Estimates for ideal, clean interfaces

| Compound | Functional | Remark | Result |
|---|---|---|---|
| Pa-3 RuTe2(111) on R-3m Bi2Te3(0001) | surrogate r2SCAN+rVV10 | - | ideal work of separation (W$_{sep}$) 0.41 J/m2 |
| cubic Nb$_3$Sn(100)/antiperovskite Ti$_3$InN(100) | surrogate r2SCAN+rVV10 | - | ideal work of separation (W$_{sep}$) 3.42 J/m2 |
| anti-ThCr2Si2-type La$_2$BiO$_2$(101)/hexagonal NbB$_2$(10-11) | surrogate r2SCAN+rVV10 | - | ideal work of separation (W$_{sep}$) 1.29 J/m2 |
| hexagonal WN(10-10)/hexagonal NbB$_2$(10-11) | surrogate r2SCAN+rVV10 | - | ideal work of separation (W$_{sep}$) 1.87 J/m2 |
| CuAu(101) coating on HfO$_2$(−111) (baddeleyite structure) | surrogate r2SCAN+rVV10 | this method failed a lab check: a work of adhesion's change between two substrates | separation work 0.86 J/m2 |
| Fm-3m Pd(100) on Pna21 BeSiN2(100) | surrogate r2SCAN+rVV10 | this method failed a lab check: work of separation | ideal work of separation (W$_{sep}$) 2.77 J/m2 |
| hexagonal NbSe$_2$(0001)/hexagonal Ru(10-10) | surrogate r2SCAN+rVV10 | - | ideal work of separation (W$_{sep}$) 2.18 J/m2 |
| rock-salt TbTe(100)/CaCu5-type YCo$_5$(0001) | surrogate r2SCAN+rVV10 | - | ideal work of separation (W$_{sep}$) 2.31 J/m2 |
| hexagonal Ru(10-10)/monoclinic Ni$_3$Sn$_4$(20-1) | surrogate r2SCAN+rVV10 | - | ideal work of separation (W$_{sep}$) 3.6 J/m2 |
| tetragonal PdHg(101)/monoclinic InTaO$_4$(010) | surrogate r2SCAN+rVV10 | this method failed a lab check: work of separation | ideal work of separation (W$_{sep}$) 0.88 J/m2 |
| hexagonal LaCu$_2$(0001)/hexagonal Zr(0001) | surrogate r2SCAN+rVV10 | - | ideal work of separation (W$_{sep}$) 3.4 J/m2 |
| Be(0001) coating on PbF$_2$(110) (fluorite structure) | surrogate r2SCAN+rVV10 | this method failed a lab check: a work of adhesion's change between two substrates | separation work 0.42 J/m2 |
| hexagonal SrPd$_5$(0001)/hexagonal Co(0001) | surrogate r2SCAN+rVV10 | - | ideal work of separation (W$_{sep}$) 3.3 J/m2 |
| hexagonal Hf$_5$Al$_3$N(10-11)/β-KBiS$_2$(10-14) | surrogate r2SCAN+rVV10 | this method failed a lab check: work of separation | ideal work of separation (W$_{sep}$) 2.28 J/m2 |
| AuCu3-type TmIn$_3$(100)/cubic NaF(100) | surrogate r2SCAN+rVV10 | this method failed a lab check: work of separation | ideal work of separation (W$_{sep}$) 0.69 J/m2 |
| P4132 Nb3Al2C(110) on Fd-3m Y2Ti2O7(110) | surrogate r2SCAN+rVV10 | this method failed a lab check: work of separation | ideal work of separation (W$_{sep}$) 1.79 J/m2 |
| K(110) on C-ended WC(0001) (tungsten carbide structure) | surrogate r2SCAN+rVV10 | this method has passed no lab check, and failed one on pairs that react | separation work 1.64 J/m2 |
| I4/mmm Pt2Si(101) on Pm-3m Cu3Au(111) | surrogate r2SCAN+rVV10 | - | ideal work of separation (W$_{sep}$) 2.7 J/m2 |
| rhombohedral Pt$_3$Te$_4$(0001)/hexagonal BeO(10-10) | surrogate r2SCAN+rVV10 | this method failed a lab check: work of separation | ideal work of separation (W$_{sep}$) 0.35 J/m2 |
| hexagonal Co(10-11)/tetragonal Ba$_2$TiSi$_2$O$_8$(100) | surrogate r2SCAN+rVV10 | this method failed a lab check: work of separation | ideal work of separation (W$_{sep}$) 0.84 J/m2 |
| C15 YRh$_2$(111)/hexagonal Ti$_2$AlC(0001) | surrogate r2SCAN+rVV10 | - | ideal work of separation (W$_{sep}$) 3.79 J/m2 |
| R-3 Mo3Te4(01-12) on Pm-3m FeNi3(110) | surrogate r2SCAN+rVV10 | - | ideal work of separation (W$_{sep}$) 2.12 J/m2 |
| Nb(110) coating on ZrSi(210) (FeB structure) | surrogate r2SCAN+rVV10 | this method has passed no lab check, and failed one on pairs that react | separation work 3.58 J/m2 |
| tetragonal TaO$_2$(101)/orthorhombic CaAg(001) | surrogate r2SCAN+rVV10 | - | ideal work of separation (W$_{sep}$) 1.44 J/m2 |